ML-r2SCAN+U gives K2NiS2 (R-3m, No. 166) a magnetic moment per atom of 0.000 μB/atom.
ML-r2SCAN predicts that BeGa2GeN4 (P-1) has a magnetic moment per atom of 0.000 μB/atom.
ML-PBEsol predicts that Y5ScSi6O21 (C2) has a magnetic moment per atom of 0.000 μB/atom.
ML-r2SCAN predicts that Al3Ho2Si2 (C2/m, No. 12) (remark: 4f moments left out) has a magnetic moment per atom of 0.000 μB/atom.
ML-r2SCAN predicts that Li3In(PO4)2 (C2/m) has a magnetic moment per atom of 0.000 μB/atom.
ML-r2SCAN gives NiPtRhRu (I-4m2, No. 119) a magnetic moment per atom of 0.013 μB/atom.
ML-r2SCAN gives Al2N6Zr7 (P-3m1, No. 164) a magnetic moment per atom of 0.000 μB/atom.
ML-r2SCAN predicts that B2PZn2 (P4/mbm, No. 127) has a magnetic moment per atom of 0.000 μB/atom.